Surrogate-model predictions

| Crystal | Symmetry | Case | Theory | Remark | Result |
|---|---|---|---|---|---|
| 4H-SiC | - | phosphorus–vacancy complex (P_C–V_Si) | ML-hybrid DFT (HSE06) | shallow levels aren't counted | transition level above valence band (0/-1) 1.74 eV |
| wurtzite GaN | P63mc | lithium–gallium complex (Li_Ga–Ga_i) | ML-estimated hybrid DFT (HSE06) | - | binding energy (positive if they attract) (between neutral defects) 7.82 eV |
| monoclinic HfO2 | P21/c | Si on Hf's site next to Si on O's site | ML-hybrid DFT (HSE06) | shallow levels aren't counted | transition level above valence band (+6/+4) 1.75 eV |
| α-quartz SiO2 | - | carbon–lithium complex (C_O–Li_i) | ML-hybrid DFT (HSE06) | shallow levels aren't counted | transition level above valence band (+1/0) 3.28 eV |